## Ca$_{2}$SnO$_{4}$ (dicalcium stannate) (Fd$\bar{3}$m), temperature: 300
ML-r2SCAN results
isotropic average of the lattice thermal conductivity tensor at 300 K without isotopic disorder (phonon Boltzmann equation, r2SCAN meta-GGA): 18 W/mK

## Gd$_{4}$Ba$_{3}$O$_{9}$ (R3), at a temperature of 300 K
ML-r2SCAN results
lattice thermal conductivity κ$_{l}$ in the absence of isotopic disorder: 1.2 W/mK

## ordered Mg$_{0.5}$Cd$_{0.5}$Te (Pm), at a temperature of 300 K
ML-r2SCAN+rVV10 results
lattice thermal conductivity κ$_{l}$ in the absence of isotopic disorder: 4 W/mK

## C$_{9}$H$_{11}$Cd$_{2}$NO$_{13}$ (P$\bar{1}$), at a temperature of 300 K
ML-r2SCAN+rVV10 results
lattice thermal conductivity κ$_{l}$ in the absence of isotopic disorder: 1.5 W/mK

## WMg$_{2}$CuO$_{6}$ (P1), temperature: 300
ML-r2SCAN results
isotropic average of the lattice thermal conductivity tensor at 300 K without isotopic disorder (phonon Boltzmann equation, r2SCAN meta-GGA): 5 W/mK

## Zn$_{2}$MoO$_{7}$Ge (P2$_{1}$)
ML-r2SCAN results
isotropic average of the lattice thermal conductivity tensor at 300 K without isotopic disorder (phonon Boltzmann equation, r2SCAN meta-GGA): 1.6 W/mK

## CsErMgTe3 (Cmcm), at 300 K
ML-r2SCAN+rVV10 results
lattice thermal conductivity κ$_{l}$ in the absence of isotopic disorder: 1.1 W/mK

## Be$_{13}$MgTe$_{14}$ (P3), temperature: 300
ML-r2SCAN results
isotropic average of the lattice thermal conductivity tensor at 300 K without isotopic disorder (phonon Boltzmann equation, r2SCAN meta-GGA): 34 W/mK

## VScMn$_{2}$O$_{6}$ (R3), at a temperature of 300 K
ML-r2SCAN+U results
lattice thermal conductivity κ$_{l}$ in the absence of isotopic disorder: 5 W/mK

## CdBeGe$_{2}$As$_{4}$ (I$\bar{4}$)
ML-r2SCAN results
isotropic average of the lattice thermal conductivity tensor at 300 K without isotopic disorder (phonon Boltzmann equation, r2SCAN meta-GGA): 14 W/mK

## NaBr3 (Pnma), at 300 K
ML-r2SCAN+rVV10 results
lattice thermal conductivity κ$_{l}$ in the absence of isotopic disorder: 0.5 W/mK

## RuOF3 (P212121), at 300 K
ML-r2SCAN results
lattice thermal conductivity κ$_{l}$ in the absence of isotopic disorder: 4 W/mK